Approximate values from a learned model for materials that may not exist (not calculations).

We ran ML-r2SCAN+rVV10 on monoclinic C₁₂H₈MnN₄ (C2/c, #15) and found that its electron effective mass is 5.1 m0.

We ran ML-r2SCAN+rVV10 on monoclinic MgMnCdTeSe₂ (Cc, #9) and found that its electron effective mass is 0.258 m0.

We ran ML-r2SCAN on triclinic Dy₃Sc₄Mn₃In₃Se₁₅ (P1̄, #2) and found that its electron effective mass is 1.60 m0.

We ran ML-r2SCAN+rVV10 on monoclinic C₈H₁₆N₆NiO₄ (P2₁/c, #14) and found that its electron effective mass is 11.1 m0.

We ran ML-r2SCAN on monoclinic GeTe₂O₈ (C2/m, #12) and found that its electron effective mass is 0.39 m0.

We ran ML-r2SCAN, without spin-orbit coupling, over all directions on monoclinic Mg₁₂Zn₅InAgS₁₉ (P2₁/c, #14) and found that its electron effective mass is 0.34 m0.

When monoclinic SnZrSiO₅ (C2/c, #15) is calculated with ML-r2SCAN+U, the electron effective mass is 1.55 m0.

When ZnIn2As2S (Cmc21) is calculated with ML-r2SCAN, without spin-orbit coupling, over all directions, the electron effective mass is 0.073 m0.